{"compound": "In2Co2Sb2O9", "space_group": "Pbam, No. 55", "method": "ML-DFT (r2SCAN)", "electronic permittivity": 4.7}
{"compound": "brownmillerite-type Al2Ca2O5", "method": "ML-DFT (r2SCAN)", "electronic permittivity by r2SCAN": 3.2}
{"compound": "Na6La3TeCl13", "space_group": "P21/c", "method": "ML-r²SCAN and r²SCAN+rVV10", "electronic permittivity": 3.1}
{"compound": "GaBaGeF", "space_group": "P3m1, No. 156", "method": "ML-hybrid DFT (HSE06)", "electronic permittivity": 12}